Values estimated by a neural network for real and hypothetical materials (not simulated directly):

MnV$_{12}$GaOs$_{2}$ in P$\bar{3}$m1
functional: ML-r2SCAN
energy of cohesion: 5.12 eV atom⁻¹

CaLaNi$_{2}$Ga$_{2}$ in P$\bar{3}$m1
functional: ML-r2SCAN
mean acoustic wave velocity: 1.86 km/s

Ca$_{3}$Cu$_{11}$ in Immm
functional: ML-r2SCAN
optical dielectric constant (imaginary part, 633 nm): 10.1

AgNi$_{2}$BO$_{4}$ in I$\bar{4}$2m, at 300 kelvin
functional: ML-r2SCAN
median group speed of heat-conducting phonon modes: 2.70 km/s

Ba3Ra9Pd8 in P3
functional: ML-r2SCAN
C$_{12}$: 17 GPa

Zr$_{3}$IrSn$_{2}$ in Pnma
functional: ML-r2SCAN
density of states at the Fermi level: 0.592 per eV per atom

KRa$_{4}$Sb$_{3}$O$_{12}$ in Im$\bar{3}$m
functional: ML-r2SCAN with spin–orbit coupling
valence-band spin-splitting constant: 0.0000 eV Å

In$_{2}$Zn$_{17}$ in R$\bar{3}$m
functional: ML-r2SCAN
reflectance dip wavelength: 636 nm